Estimates from a network trained on simulations:

Calculations on In on Ga's site in In2GaSb3 (space group I-4m2) (in the growth that favours it most) with ML-r²SCAN+rVV10 with HSE06 band edges (remark: further charges may be stable) yield a defect formation enthalpy with the Fermi energy at midgap of -0.03 eV.
Calculations on the ZrB<sub>2</sub>/Ga<sub>2</sub>AsSb(110) metal-semiconductor junction with ML-r2SCAN meta-GGA yield an interface energy of 1.69 J m-2.
Calculations on ZrF4 (space group C2/c) with ML-r2SCAN meta-GGA (remark: without LO-TO splitting) yield a maximum zone-center phonon frequency (no LO-TO splitting) of 644 cm-1.
Calculations on Ta-Si-Hf-Zr-O glass (cation ratio Ta:Si:Hf:Zr = 62:23:10:5) with ML-r2SCAN meta-GGA (remark: a learned potential made the glass) yield a static relative permittivity ε<sub>r</sub> of 13.5.
Calculations on Ca<sub>3</sub>Pt<sub>2</sub>Ga<sub>4</sub>(20-1) (space group No. 12) with ML-r2SCAN meta-GGA yield a work function Φ of 2.95 eV.
With an ML model of a learned potential, we obtain for amorphous Si49La48Al3 oxynitride with 31% N a mass density (ρ) of 4.79 g cm⁻³.
With ML-r²SCAN+U, we obtain for GaFeSbMo2O9 (space group R3c) an ε<sub>s</sub> of 19.8.
Calculations on a pair of Sn_Mn and Mn_Sn antisite defects in Heusler Pd<sub>2</sub>MnSn (charge: 0) with ML-r2SCAN meta-GGA yield an E<sub>f</sub> (close antisite pair) of 0.73 eV.
Calculations on Ga(010) on top of Pb-terminated PbTiO<sub>3</sub>(100) with ML-r²SCAN+rVV10 with HSE06 band edges yield an electron Schottky barrier of 1.36 eV.
Calculations on the Ca–V exchange defect in Ca<sub>3</sub>VO<sub>4</sub> (space group No. 65) (charge: 0) with ML-r²SCAN+U yield an E<sub>f</sub> (close antisite pair) of 0.35 eV.
Calculations on Pd(111) on top of Sc-terminated ScB<sub>2</sub>(0001) with ML-r²SCAN+rVV10 (remark: this method failed a lab check) yield a separation work of 5.01 J m-2.
Calculations on PaOsGa (space group No. 63) with ML-r2SCAN meta-GGA yield a bulk elastic modulus of 168 GPa.
Calculations on Y<sub>3</sub>B<sub>4</sub> (space group No. 204) with ML-r2SCAN meta-GGA yield an average linear thermal expansion coefficient at 300 K of 7.9 ppm/°C.
With ML-r2SCAN meta-GGA, we obtain for a film of SrPt on a-Al<sub>2</sub>O<sub>3</sub> (remark: a learned potential made the glass) a W<sub>sep</sub> (unrelaxed) of 1.71 J m-2.
Calculations on Immm LiC(101) on Pnma BaCu2Se2(100), fit 2 with ML-r²SCAN+rVV10 with HSE06 band edges yield a valence band discontinuity ΔE<sub>v</sub> (positive if higher in LiC) of -2.72 eV.
Calculations on the Nb<sub>3</sub>Pt/InP(001) metal-semiconductor junction with ML-r2SCAN meta-GGA yield an interface energy of 0.17 J m-2.
Calculations on Zn<sub>2</sub>Mn<sub>9</sub>O<sub>13</sub> (space group No. 2) with ML-r²SCAN+U yield a modulus of rigidity of 51 GPa.
With ML-r2SCAN meta-GGA, we obtain for Y<sub>3</sub>Zn<sub>2</sub>Ag<sub>3</sub>P<sub>3</sub>O<sub>4</sub> (space group No. 10) a predicted band gap of 0.00 eV.
With ML-r2SCAN meta-GGA, we obtain for glassy iron-cobalt-boron (39 at.% Fe, 35 at.% Co and 26 at.% B) (remark: a learned potential made the glass) a formation energy of -0.01 eV/atom.
With ML-DD-RSH-CAM, we obtain for La on Ca's site in CaCuOF (space group P4/nmm) (remark: further charges may be stable) a trap level E<sub>t</sub> − E<sub>v</sub> (1+/0) of 3.73 eV.
Calculations on amorphous Ta35Se33Ti19Sc13 oxide with ML-r2SCAN meta-GGA (remark: a learned potential made the glass) yield a formation energy of -2.53 eV/atom.
With ML-r²SCAN+rVV10, we obtain for Zn(0001) on top of NiSi<sub>2</sub>(110) (remark: this method failed a lab check) a separation work of 1.37 J m-2.
Calculations on cubic ZnS(110) covered by ScF<sub>3</sub>(110) with ML-r²SCAN+rVV10 with HSE06 band edges yield a valence band discontinuity ΔE<sub>v</sub> (positive if higher in ScF<sub>3</sub>) of -4.65 eV.
Calculations on LaSi<sub>12</sub> (space group No. 139) with ML-r2SCAN meta-GGA yield a plasma energy ħω_p of 3.58 eV.